# Approximate values from a learned model for real and hypothetical materials (not calculations)

## Mg15Sb (P-6m2, #187), (10-13) face
ML-r2SCAN results
F adsorption energy (r2SCAN): -2.37 eV

## β-(AlxGa1−x)2O3 (x = 0.625)/β-Al1.5In0.25Ga0.25O3 heterostructure grown on β-Al0.5Ga1.5O3(001)
an ML model of a dielectric-dependent hybrid with spin–orbit coupling results
remark: this method failed a lab check
Ec(β-Al1.5In0.25Ga0.25O3) - Ec(β-Al1.25Ga0.75O3): -0.26 eV

## V(110) on O-terminated PdCoO2(0001)
ML-r²SCAN+rVV10 results
remark: this method failed a lab check
interface separation energy: 5.44 J/m^2

## TiGa3(001) (I4/mmm) contact on CdO(100) (Fm-3m)
ML-r²SCAN+rVV10 with HSE06 band edges results
remark: this method failed a lab check
Schottky barrier to the conduction band: -1.07 eV

## MgPdIr2 (P-6m2, #187)
ML-r2SCAN results
ħω_p: 5.95 eV

## glassy Te-S-Ti (26 at.% S and 15 at.% Ti, balance Te)
ML-r2SCAN results
remark: a learned potential made the glass
static relative permittivity: 28.8

## NH4GeCl3 (Pna21)
ML-r²SCAN+rVV10 results
ΔEf: -0.79 eV atom⁻¹

## I4/mcm Mo5Ge3(110) on Pnma SrCO3(101)
ML-r²SCAN+rVV10 with HSE06 band edges results
remark: this method failed a lab check
Schottky barrier to the conduction band: 2.50 eV

## Zn2ZrSn (Fm-3m, #225), (331) face
ML-r2SCAN results
surface energy: 0.78 J/m^2

## Mg2Si5O12 (Ima2, #46), O interstitial
ML-r²SCAN with HSE06 band edges results
remark: further charges may be stable
(+/0) thermodynamic transition level above the valence band edge: 0.99 eV

## KBr2F (P4/mmm, #123), (110) face, from the bulk band edges
ML-HSE06 results
VBM depth below vacuum: 6.65 eV

## glassy germanium tantalum oxide (Ta/(Ge+Ta) = 0.39)
ML-r2SCAN results
remark: a learned potential made the glass
predicted band gap including tail states: 3.86 eV